Task: estimate the ML-r2SCAN+rVV10 result for AlScNiS4 (space group P21/m, #11) (calculated at 300 K).
Answer: κ_lat without phonon-isotope scattering 5.3 W/m-K

Task: estimate the ML-r2SCAN+U result for TiO5Se (space group P4/n, #85) (calculated at 300 K).
Answer: κ_lat without phonon-isotope scattering 6.0 W/m-K

Q: What does ML-r²SCAN give for Lu2BaS4 (space group Pnma, #62) (temperature: 300)?
A: The mean κ_lat at 300 K with no phonon–isotope scattering (r2SCAN phonon BTE) is 3.7 W/m-K.

Q: What does ML-r2SCAN+U give for V2CoNi3O8 (space group Imma) (at 300 K)?
A: The κ_lat without phonon-isotope scattering is 20.9 W/m-K.

Task: estimate the ML-r2SCAN+rVV10 result for W3Cd2Na3K3S14 (space group Cmmm, #65) (calculated at 300 K).
Answer: κ_lat without phonon-isotope scattering 0.43 W/m-K

Task: estimate the ML-r2SCAN+U result for Bi4V3Zr2Sr6S18 (space group C2/m, #12) (calculated at 300 K).
Answer: κ_lat without phonon-isotope scattering 1.31 W/m-K

Q: What does ML-r²SCAN give for Be27PoS26 (space group F-43m, #216) (calculated at 300 K)?
A: The κ_lat without phonon-isotope scattering is 53 W/m-K.

Q: What does ML-r²SCAN give for barium pyroborate (space group P21/c, #14) (calculated at 300 K)?
A: The κ_lat without phonon-isotope scattering is 1.41 W/m-K.